La2Ba3Bi (R-3m) by ML-r2SCAN meta-GGA -> Drude plasma energy ħΩ_p 1.9 eV
SrMgB2O5 (P2_1/c) by ML-r2SCAN meta-GGA -> hole eff. mass 9 m₀
Cu3Te2O6Br2 homobilayer by ML-r2SCAN+rVV10 (remark: this method failed a lab check) -> W_sep 0.27 J m⁻²
K3La2AcS6 (C2/m) by ML-r2SCAN+rVV10 -> electron band mass 0.7 m₀
Ca3Ge2As4 (P2_1/c), W_As, at the chemical potential limit most favorable to the defect by ML-r2SCAN with HSE06 band edges (remark: further charges may be stable) -> E_form (EF at midgap) 3.9 eV
Fddd TiGe2(111) on P63mc InN(11-20) by ML-r2SCAN+rVV10 (remark: this method failed a lab check) -> ideal work of separation 1.8 J m⁻²
Fm-3m Pt(111) on Ibam Ba2ZnAs2(010) by ML-r2SCAN+rVV10 with HSE06 band edges (remark: this method failed a lab check) -> Schottky barrier Φn 0.4 eV
interface between Sb (0001) and Zr-terminated CaZrO3 (010) by ML-r2SCAN+rVV10 with HSE06 band edges -> Schottky barrier Φn 3.0 eV
Zr4Zn2S7Cl20 (P4mm) by ML-r2SCAN+rVV10 (remark: without LO-TO splitting) -> highest optical phonon frequency at Γ 611 cm-1
Ti8Cr21Sb3(01-12) slab (R-3) by ML-r2SCAN meta-GGA -> electron work function 4.0 eV
Pt2TeS6 (P-31m) by ML-r2SCAN+rVV10 -> E_f -0.2 eV/atom
La2GaH4 (Pnma), neutral La vacancy, La-rich by ML-r2SCAN+rVV10 -> E_form 3.3 eV